Estimates for ideal, clean interfaces

Compound & Method & Remark & Work of separation per unit area [J/m2] \\
\hline
Cu₆Sn₅(100)/CsCl(110) stack & surrogate r2SCAN+rVV10 & this method failed a lab check: work of separation & 0.45 \\
CsBr(110)/BaZnF₄(010) stack & surrogate r2SCAN+rVV10 & - & 0.57 \\